Calculated results with some random noise added

When a Ca substitutional on Hf complexed with an Al substitutional on Hf (CaHf–AlHf) in monoclinic hafnia (space group P2<sub>1</sub>/c) is calculated with approximate HSE06 (remark: the host may rearrange around Al_Hf–Ca_Hf(0); the host may rearrange around Ca_Hf(0)), the binding energy (positive if they attract) (Al_Hf(0) + Ca_Hf(0) → Al_Hf–Ca_Hf(0)) is 0.93 eV. We ran approximate HSE06 on antisite C on the Si sublattice complexed with a B substitutional on Si (CSi–BSi) in 3C-silicon carbide (space group F-43m) and found that its binding energy (positive if they attract) (between neutral defects) is -0.1 eV. When O on N's site next to a vacancy of N in wurtzite GaN (space group P63mc) is calculated with approximate HSE06, the binding energy (positive if they attract) (between neutral defects) is 0.59 eV. When a missing Al atom complexed with a Cl substitutional on O (VAl–ClO) in alpha-aluminum oxide (space group R-3c) is calculated with approximate HSE06 (remark: Cl_O–v_Al can rearrange into a lower defect; v_Al can rearrange into a lower defect), the binding energy (positive if they attract) (Cl_O(+1) + v_Al(-3) → Cl_O–v_Al(-2)) is 3 eV. We ran approximate HSE06 on antisite Zn on the Ga sublattice complexed with a Sn substitutional on In (ZnGa–SnIn) in monoclinic IGZO (InGaZnO<sub>4</sub>) (space group P2/m) (ordered arrangement of the alloy atoms) and found that its binding energy (positive if they attract) (Fermi level at the valence band's top) is -0.18 eV. When an interstitial O atom complexed with a substitutional In atom (O<sub>i</sub>–In<sub>Si</sub>) in silicon (Si) is calculated with approximate HSE06, the binding energy (positive if they attract) (In_Si(-1) + O_i(0) → In_Si–O_i(-1)) is -0.4 eV.